Read every value below as a machine-learned estimate of what the stated method would give, not as a calculation or measurement. Some random noise has been added.

[ML-estimated DFT (r2SCAN)] The segregation energy per atom (most stable interface position minus a position inside the semiconductor) for gallium on the Si sublattice at the interface of GdSi2 on Si(001) (remark: an idealized interface) is -1.2 eV.
We consider the Sc_i defect at an interface site in the Zn/Si(110) stack (remark: an idealized interface), for which the ML-estimated DFT (r2SCAN) bulk-to-interface transfer energy (dopant energy at the best interface site minus that in the semiconductor) is -2.0 eV.
For a system consisting of one palladium atom in an interstitial position at an interface site in the Al/Si(001) stack (remark: an idealized interface), the ML-estimated DFT (r2SCAN) interface segregation energy (lowest-energy interface site minus semiconductor bulk site) is about -2.1 eV.
The segregation energy (best interface site versus semiconductor bulk, negative values favour pile-up) that ML-estimated DFT (r2SCAN) assigns to the Cr_i defect at the plane of contact between TiSe (relaxed from COD 1538229) and Si(001) (remark: an idealized interface) is -0.6 eV.
In ML-estimated DFT (r2SCAN), the segregation energy per dopant atom associated with the Bi_Si substitutional defect at the buried interface of Ti-covered SiGe(110) (remark: an idealized interface) is about -1.12 eV.
Checked the ML-estimated DFT (r2SCAN) bulk-to-interface transfer energy (dopant energy at the best interface site minus that in the semiconductor) for Cu on Si(111) with an extra sulfur atom between lattice sites at the interface (remark: an idealized interface) and got -1.42 eV.
